Formula; Theory; Remark; Effective work function [eV]
In3Pt electrode on hafnium silicate; ML-DFT (r2SCAN); "a learned potential made the glass; this method failed a lab check"; 4.23
crystalline Ni3Ti electrode on zirconia; ML-DFT (r2SCAN); "a learned potential made the glass; this method failed a lab check"; 3.95
Zn3Pt electrode on hafnium silicate; ML-DFT (r2SCAN); "a learned potential made the glass; this method failed a lab check"; 4.14
Be3Tl electrode on hafnium oxide; ML-DFT (r2SCAN); "a learned potential made the glass; this method failed a lab check"; 3.47